Surrogate-model predictions for real and hypothetical materials (not first-principles results).

Q: What does ML-r2SCAN+rVV10 give for Zn–Sn–W–Ga–O glass (23.9 at.% Zn, 8 at.% Sn, 5.6 at.% W, 2.4 at.% Ga and 60.2 at.% O) (remark: a learned potential made the glass)?
A: The tensile modulus is 92 GPa.

Task: estimate the ML-r²SCAN result for La2Sb3Rh2O2 (No. 12).
Answer: plasma frequency 2.61 eV

Q: What does ML-r²SCAN give for AuZn8 (P-3m1)?
A: The predicted energy band gap is 0.00 eV.

Task: estimate the ML-r²SCAN result for the (110) facet of MgZnPtO4 (No. 91).
Answer: surface energy per unit area 1.69 J/m²

Task: estimate the ML-r2SCAN+rVV10 result for Pd2AuBi (No. 123).
Answer: formation energy -0.14 eV per atom

Task: estimate the ML-r²SCAN result for the (201) facet of PtNiRh4 (No. 55).
Answer: surface energy per unit area 2.16 J/m²

Task: estimate the ML-r²SCAN result for the (110) facet of FeMnO3 (No. 77).
Answer: surface energy per unit area 1.02 J/m²

Task: estimate the ML-r2SCAN with HSE06's shift result for amorphous Si89Li11 oxide (remark: a learned potential made the glass; this method failed a lab check).
Answer: predicted E_Tauc 7.57 eV